Estimates, from a fitted model

Columns: ML-estimated index of refraction; ML-estimated relative permittivity
O₂₂Sr₇Ta₆: 2.0, 40
Tl₃SiSe₃: 3.1, 22
NaGaSe₂: 2.4, 12
K₂Ca₂Cr₃O₁₂: 1.8, 7.5
Ba0.259Sr0.336Ca0.405I2 (Fm-3m): 1.9, 7.8
Zn2H6N4O15: 1.6, 5.5
Ir2SeO5: 2.5, 10
Na₂Ca₂S₃O₁₂: 1.5, 7.3
KBe2BS3F2: 1.8, 6.1
K₂GeO₃: 1.6, 7.1
K₂GeH₆ (Fm3̄m): 1.8, 7.3
CSN: 1.9, 4.4
Hf₀.₆₇Y₀.₃₃O₁.₈₉₃: 2.1, 20
Pb0.621Cd0.294Ca0.006Sr0.079F2: 1.7, 23
CsH4F5: 1.3, 4.6
Cs₃PbBr₃I₂: 1.9, 9